Estimated by a model fitted to DFT

1. Pm-3m Ba3SnO(100) on P43212 Cu2S(101): ML-predicted r²SCAN+rVV10 (remark: this method failed a lab check: work of separation) ideal work of separation (W$_{sep}$) 1.8 J/m²
2. P63/mmc Ru(10-11) on Pmc21 AlGaN2(010) [wurtzite (10-10)]: ML-predicted r²SCAN+rVV10 (remark: this method failed a lab check: work of separation) ideal work of separation (W$_{sep}$) 3 J/m²